Machine-learning estimates, not calculations

CuPd(110) on Nb-ended NbB2(0001) (aluminium diboride structure) / surrogate r2SCAN+rVV10 (remark: this method has passed no lab check, and failed one on pairs that react) / work of separation: 4.8 J/m^2
I4₁md NbAs(001)/P6₃/mmc Ti₂GaC(0001) interface / surrogate r2SCAN+rVV10 / work of separation: 4.2 J/m^2
Pm-3m SrMg(110)/Pm-3m Ni₃Si(111) interface / surrogate r2SCAN+rVV10 / work of separation: 2.4 J/m^2
P63/mmc Hf(0001) on Fm-3m TiC(100) / surrogate r2SCAN+rVV10 / work of separation: 3.7 J/m^2
La(001) on a ReB₂(10−10) (rhenium diboride structure) substrate / surrogate r2SCAN+rVV10 (remark: this method has passed no lab check, and failed one on pairs that react) / work of separation: 3.3 J/m^2
P6₃/mmc C(0001)/P2₁2₁2₁ ZnO₂H₂(010) interface / surrogate r2SCAN+rVV10 (remark: this method failed a lab check: work of separation) / work of separation: 0.3 J/m^2
P6₃/mmc C(0001)/P-3m1 MgBe₂N₂(0001) interface / surrogate r2SCAN+rVV10 (remark: this method failed a lab check: work of separation) / work of separation: 0.4 J/m^2
Fd-3m MgCu₂(110)/Fd-3m Bi₂Ru₂O₇(100) interface / surrogate r2SCAN+rVV10 / work of separation: 2.8 J/m^2
Fm-3m CdF2(111) on P-3m1 Tm2O2S(0001) / surrogate r2SCAN+rVV10 / work of separation: 1.6 J/m^2
R-3m LiPb(11-20)/R-3m B(01-12) interface / surrogate r2SCAN+rVV10 (remark: this method failed a lab check: work of separation) / work of separation: 2 J/m^2
P6₃/mmc Co(0001)/I4₁/amd ThCl₄(100) interface / surrogate r2SCAN+rVV10 (remark: this method failed a lab check: work of separation) / work of separation: 0.3 J/m^2
Ti(0001) on a BaO-terminated BaSnO₃(001) (cubic perovskite structure) substrate / surrogate r2SCAN+rVV10 (remark: this method failed a lab check: a work of adhesion's change between two substrates) / work of separation: 1.6 J/m^2
P6₃/mmc TiSe(10-10)/P6₃/mmc Os(10-11) interface / surrogate r2SCAN+rVV10 / work of separation: 3.5 J/m^2
P-3m1 Ni2In3(0001) on Pm-3m TaIr3(110) / surrogate r2SCAN+rVV10 / work of separation: 4.1 J/m^2
Cmcm Zr₃AlN(021)/Pm-3m CoGa(110) interface / surrogate r2SCAN+rVV10 / work of separation: 3.6 J/m^2
Mo(110) on a WB(110) (α-MoB structure) substrate / surrogate r2SCAN+rVV10 (remark: this method has passed no lab check, and failed one on pairs that react) / work of separation: 4.6 J/m^2